Approximate values from a learned model for real and hypothetical materials.

ML-DFT (r2SCAN) gives HfCaSi3O9 (P-6c2) a predicted band gap of 5.54 eV. ML-r²SCAN+rVV10 gives dilute F_{C} in C (P63/mmc) a solution enthalpy referenced to the pure solute element of 4.60 eV. ML-r²SCAN+rVV10 gives the iridium oxide (110)/single-layer WSSe (Se side down) contact an unrelaxed W_sep of 0.51 J/m². ML-DFT (r2SCAN) predicts that V_{La}^× in La2Ge3 (P-3m1) (μ_La at the La-rich limit) has a ΔEf of 3.51 eV. ML-r²SCAN+D3 predicts that amorphous Ga28Ge16S56 (remark: a learned potential made the glass) has a form. energy of -0.52 eV per atom. ML-DFT (r2SCAN) predicts that the KB2H7 (100) surface (P4122) has a γ_surf of 0.10 J/m². ML-r²SCAN with HSE06 band edges predicts that Al on Ge's site in Ca3GeO5 (P4/ncc) (remark: further charges may be stable) has a (0/-1) thermodynamic transition level above the valence band edge of 1.04 eV. ML-DFT (r2SCAN) predicts that Rb4MnIn3O12H4 (P321) has a predicted band gap of 0.53 eV. ML-DFT (r2SCAN) predicts that Rh3Pd2In6Ca2Ba8 (P-4m2) has a formation energy per atom of -0.49 eV per atom. ML-RPBE gives the GaIn3 (211) surface (Pm-3m) a γ_surf of 0.15 J/m². ML-DFT (r2SCAN) gives V_{Ti}^× in Cr2Mo2Ti (Cmcm) (μ_Ti at the Ti-rich limit) a ΔEf of 3.34 eV. ML-r²SCAN+rVV10 predicts that Al2Mg2O5 (P-3m1) has a formation energy per atom of -3.09 eV per atom. ML-DFT (r2SCAN) predicts that the Sn4SbAs5 (001) surface (I4/mmm) has a vacuum work function of 4.45 eV. ML-DFT (r2SCAN) predicts that CaAl (Pmmn) has a bare plasma frequency ωpl of 2.44 eV. ML-r²SCAN+rVV10 gives Sn(100) on RhSi(001) (FeSi structure) (remark: this method failed a lab check) an interface separation energy of 1.62 J/m². ML-r²SCAN+rVV10 gives the bcc Ru (211) surface a vacuum work function of 4.70 eV.